Surrogate-model predictions

C [Fd-3m], P on C's site next to Ti on C's site by ML-estimated HSE06 → fixed-charge binding energy for P_C(0) + Ti_C(-1) → P_C–Ti_C(-1) 0.94 eV
4H-SiC, Li_i interstitial beside Sb replacing a Si atom by estimated HSE06 → complex binding energy for total charge +2 -0.34 eV
polar orthorhombic HfO2, Ca on Hf's site next to F on O's site by ML-estimated HSE06 → binding energy, neutral complex from neutral partners 4.99 eV
alpha-Al2O3 [R-3c], Be on the Al site next to Ti substituting for Al by ML-predicted HSE06 → binding energy associated with Be_Al(-1) + Ti_Al(+1) → Be_Al–Ti_Al(0) 0.77 eV
HfZrO4 [Pc], interstitial Mn atom next to Si substituting for Zr, an ordered alloy by surrogate HSE06 → binding energy of the neutral pair 1.13 eV
beta-Ga2O3 [C2/m], complex of C on the O sublattice and substitutional Sb on the Ga site at nearest-neighbour separation by surrogate HSE06 (remark: shallow levels aren't counted) → transition level above valence band (+6/+2) 1.66 eV
wurtzite AlN [P63mc], single Ge atom replacing Al and Na at an interstitial site on neighbouring sites by ML-predicted HSE06 (remark: shallow levels aren't counted) → ε(-1/-2) − E_V 5.54 eV
InGaZnO4 [P2/m], interstitial Fe diffusion, ordered crystalline, charge 0 by ML-r2SCAN → rate-limiting migration barrier 0.55 eV
AlAs [F-43m], Br hopping via vacancies, zinc-blende, on As's site, paired with a vacancy of As, charge +1 by ML-r2SCAN → migration enthalpy 2.56 eV
diamond-cubic Ge [Fd-3m], one O atom in an interstitial position and Bi at a site normally held by Ge side by side by ML-HSE06 → binding energy for E_F pinned at the valence band's top 0.01 eV
rock-salt MgO, I at an O site paired with a N atom occupying an O site by ML-predicted HSE06 (remark: shallow levels aren't counted) → location of ε(+2/+1) above the valence band edge 1.37 eV
wurtzite GaN [P63mc], Ti on Ga's site next to interstitial vanadium (V, which isn't a vacancy) by ML-predicted HSE06 → binding energy (positive if they attract) (Ti_Ga(+1) + vanadium_i(+3) → Ti_Ga–vanadium_i(+4)) -1.29 eV
CaF2 [Fm-3m], migration of interstitial As, fluorite-type, charge +5 by ML-estimated r2SCAN → long-range migration barrier 2.66 eV
hexagonal BN, one W atom in place of a host B atom immediately neighbouring N substituting for B by estimated HSE06 (remark: shallow levels aren't counted) → transition level for -1/-2 relative to the VBM 5.41 eV
c-Si, Zn in place of one Si atom beside a Pd atom occupying a Si site by ML-HSE06 (remark: shallow levels aren't counted) → 0/-1 thermodynamic level (from VBM) 0.93 eV
α-quartz SiO2 [P3221], Ga-on-Si substitution adjacent to Sc on the Si sublattice by surrogate HSE06 (remark: shallow levels aren't counted) → transition level above valence band (+1/0) 0.53 eV